Machine-learning estimates, not calculations

crystal	space group	system	method	remark	result
2H-tungsten disulfide	-	nearest-neighbor Ge_W–Nb_W pair	ML-predicted DFT-HSE06	shallow levels aren't counted	transition level above valence band (-2/-3) 1.19 eV
fluorite-type cobalt disilicide	Fm-3m	silicon-vacancy-assisted migration of silicon-site zinc	ML-predicted DFT-r2SCAN	-	migration barrier 1.83 eV
zinc oxide	-	migration of the copper interstitial, charge state +2	estimated DFT-r2SCAN	-	migration barrier 0.53 eV
diamond-cubic Ge	Fd-3m	Ru on Ge's site next to interstitial F	ML-estimated DFT-HSE06	-	binding energy (positive if they attract) (Ru_Ge(+2) + F_i(-1) → Ru_Ge–F_i(+1)) 0.85 eV
diamond cubic Si	Fd-3m	C on Si's site next to interstitial vanadium (V, which isn't a vacancy)	ML-estimated DFT-HSE06	-	binding energy (positive if they attract) (Fermi level at the conduction band's bottom) 0.26 eV
zinc-blende GaAs	F-43m	Cl on As's site next to a vacancy of As	ML-estimated DFT-HSE06	-	binding energy (positive if they attract) (Cl_As(+1) + v_As(-1) → Cl_As–v_As(0)) 0.97 eV
boron nitride	F-43m	nearest-neighbor Mg_B–W_B pair	ML-estimated DFT-HSE06	shallow levels aren't counted	transition level above valence band (+2/+1) 2.23 eV
alpha-quartz silica	-	nearest-neighbor Sc_Si–Zn_Si pair	ML-estimated DFT-HSE06	-	binding energy (positive if they attract) (Sc_Si(0) + Zn_Si(0) → Sc_Si–Zn_Si(0)) 1.64 eV
carbon	Fd-3m	nearest-neighbor Cr_i–Li_i pair	ML-predicted DFT-HSE06	shallow levels aren't counted	transition level above valence band (0/-1) 4.89 eV
quartz-type germanium dioxide	-	nearest-neighbor Mg_Ge–S_O pair	surrogate DFT-HSE06	shallow levels aren't counted	transition level above valence band (0/-1) 3.73 eV
monoclinic ZrO2	P21/c	Be on Zr's site next to interstitial Cr	ML-predicted DFT-HSE06	-	binding energy (positive if they attract) (Be_Zr(-2) + Cr_i(+3) → Be_Zr–Cr_i(+1)) 2.99 eV
beta-gallium oxide	C2/m	nearest-neighbor C_O–Mo_Ga pair	surrogate DFT-HSE06	shallow levels aren't counted	transition level above valence band (0/-1) 3.49 eV
hafnium oxide	Pca2_1	nearest-neighbor Sc_Hf–Si_O pair	estimated DFT-HSE06	-	binding energy (positive if they attract) (Sc_Hf(-1) + Si_O(-1) → Sc_Hf–Si_O(-2)) -0.02 eV
anatase titanium dioxide	-	nearest-neighbor P_O–O_i pair	surrogate DFT-HSE06	shallow levels aren't counted	transition level below conduction band (+7/+5) 2.13 eV
bixbyite scandium oxide	Ia-3	oxygen-vacancy-assisted migration of oxygen-site fluorine, charge state +1	estimated DFT-r2SCAN	-	migration barrier 2.16 eV
4H-silicon carbide	-	nearest-neighbor Sc_Si–Li_i pair	estimated DFT-HSE06	shallow levels aren't counted	transition level above valence band (+1/0) 0.12 eV
hexagonal lanthanum oxide	-	potassium interstitial neighboring the vanadium interstitial	ML-predicted DFT-HSE06	-	binding energy (positive if they attract) (Fermi level at the conduction band's bottom) 0.29 eV
zinc-blende ZnS	F-43m	Ag on Zn's site next to Si on Zn's site	ML-predicted DFT-HSE06	-	binding energy (positive if they attract) (Fermi level at the conduction band's bottom) 0.32 eV
aluminum nitride	-	nearest-neighbor Hf_Al–La_Al pair	estimated DFT-HSE06	shallow levels aren't counted	transition level below conduction band (+2/+1) 5.46 eV
zinc-blende GaSb	F-43m	Al on Ga's site next to N on Sb's site	ML-predicted DFT-HSE06	-	binding energy (positive if they attract) (between neutral defects) 0.31 eV
zinc selenide	-	migration of the iron interstitial, charge state +1	surrogate DFT-r2SCAN	-	migration barrier 0.35 eV
gallium nitride	-	nearest-neighbor Y_Ga–K_i pair	ML-predicted DFT-HSE06	-	binding energy (positive if they attract) (Fermi level at mid-gap) 0.11 eV
IGZO	P2/m	nearest-neighbor S_O–W_Zn pair, ordered alloy	ML-DFT-HSE06	-	binding energy (positive if they attract) (S_O(0) + W_Zn(+4) → S_O–W_Zn(+4)) -0.05 eV
tetragonal strontium titanate	I4/mcm	migration of the fluorine interstitial, charge state +1	ML-DFT-r2SCAN	-	migration barrier 1.76 eV